Surrogate-model predictions

Compound & Theory & Remark & Work of separation [J m⁻²] \\
\hline
R-3 La4Ti3O12 (10-14)/Pc Ag2ZnSiO4 (010) interface & estimated r2SCAN+rVV10 & - & 1.3 \\
P6_3mc BeO (10-10)/Fm-3m KCl (110) interface & estimated r2SCAN+rVV10 & - & 0.5 \\
Al(001) on Si3N4(0001) (α-silicon nitride structure) & estimated r2SCAN+rVV10 & this method failed its lab check & 2 \\
Fm-3m Ac (100)/Cmcm TiSi2 (021) interface & estimated r2SCAN+rVV10 & - & 2.4 \\
P63/mmc Ti3Al(10-10) on P-6m2 WC(10-11) & estimated r2SCAN+rVV10 & - & 4.9 \\
P6_3mc MoN (11-20)/Fm-3m Ir (110) interface & estimated r2SCAN+rVV10 & - & 4.3 \\
Cmcm NiB (010)/Fd-3m Si (111) interface & estimated r2SCAN+rVV10 & this method failed a lab check: work of separation & 2.5 \\
I-42d CuInSe2 (101)/R-3m NaScO2 (0001) interface & estimated r2SCAN+rVV10 & - & 0.5 \\